Surrogate-model predictions

Au(001) on Al-ended Ti2AlN(0001) (211 MAX structure) | ML-predicted r2SCAN+rVV10 (remark: this method has passed no lab check, and failed one on pairs that react) | work of separation: 3.13 J/m²
Os(0001) coating on MoB₂(011̄2) | ML-predicted r2SCAN+rVV10 (remark: this method has passed no lab check, and failed one on pairs that react) | work of separation: 4.07 J/m²
Pbam Ru5Si3(010) on P6/mmm YbSi2(10-11) | ML-predicted r2SCAN+rVV10 | work of separation: 3.79 J/m²
monoclinic Ni₃Sn₄(001)/rock-salt HoS(100) interface | ML-predicted r2SCAN+rVV10 | work of separation: 1.5 J/m²
cubic BaSnO₃(100)/rhombohedral NiCl₂(0001) interface | ML-predicted r2SCAN+rVV10 | work of separation: 0.4 J/m²
fcc Rh(110)/tetragonal InGaP₂(100) [zincblende (110)] interface | ML-predicted r2SCAN+rVV10 (remark: this method failed a lab check: work of separation) | work of separation: 3.37 J/m²
tetragonal TaAs(103)/rhombohedral NaTmS₂(0001) interface | ML-predicted r2SCAN+rVV10 (remark: this method failed a lab check: work of separation) | work of separation: 0.31 J/m²
I4/mmm VNi3(101) on P63/mmc NiSb(10-11) | ML-predicted r2SCAN+rVV10 | work of separation: 3.94 J/m²
cubic TiCoSb(100)/orthorhombic Rb₂P₃(111) interface | ML-predicted r2SCAN+rVV10 | work of separation: 1.14 J/m²
tetragonal Cu₂HgGeS₄(001)/cubic PbS(100) interface | ML-predicted r2SCAN+rVV10 | work of separation: 0.5 J/m²
I4/mmm WSi2(110) on Cmcm CaAg(111) | ML-predicted r2SCAN+rVV10 | work of separation: 2.13 J/m²
tetragonal CoGa₃(100)/cubic BaS(100) interface | ML-predicted r2SCAN+rVV10 (remark: this method failed a lab check: work of separation) | work of separation: 0.9 J/m²
P6/mmm CoSn(20-21) on I4/m Hf5Te4(110) | ML-predicted r2SCAN+rVV10 | work of separation: 1.31 J/m²
bcc W(111)/monoclinic As₂Te₃(001) interface | ML-predicted r2SCAN+rVV10 (remark: this method failed a lab check: work of separation) | work of separation: 3.36 J/m²
Pm-3n W(100) on Fd-3m Lu2Ti2O7(100) | ML-predicted r2SCAN+rVV10 (remark: this method failed a lab check: work of separation) | work of separation: 2.02 J/m²
Fm-3m Fe3Al(100) on P42/mnm GeO2(100) | ML-predicted r2SCAN+rVV10 (remark: this method failed a lab check: work of separation) | work of separation: 3.11 J/m²
tetragonal Ba₃In₂O₆(001)/cubic BaSnO₃(110) interface | ML-predicted r2SCAN+rVV10 | work of separation: 0.86 J/m²
tetragonal Nb₅Se₄(110)/hexagonal WSe₂(0001) interface | ML-predicted r2SCAN+rVV10 (remark: this method failed a lab check: work of separation) | work of separation: 0.29 J/m²
cubic LuRh₂(100)/tetragonal WO₃(001) interface | ML-predicted r2SCAN+rVV10 (remark: this method failed a lab check: work of separation) | work of separation: 2.9 J/m²
orthorhombic Ru₅Si₃(110)/hexagonal MnTe(0001) interface | ML-predicted r2SCAN+rVV10 (remark: this method failed a lab check: work of separation) | work of separation: 1.96 J/m²
Pnma Sn2S3(001) on F-43m BN(110) | ML-predicted r2SCAN+rVV10 | work of separation: 0.45 J/m²
P-6m2 WN(10-10) on R3m InSe(0001) | ML-predicted r2SCAN+rVV10 (remark: this method failed a lab check: work of separation) | work of separation: 0.33 J/m²
Fm-3m ScS(100) on I4/mcm Hf2Ge(101) | ML-predicted r2SCAN+rVV10 | work of separation: 1.55 J/m²
tetragonal InBi(001)/tetragonal Ba₂OTe(001) interface | ML-predicted r2SCAN+rVV10 (remark: this method failed a lab check: work of separation) | work of separation: 0.42 J/m²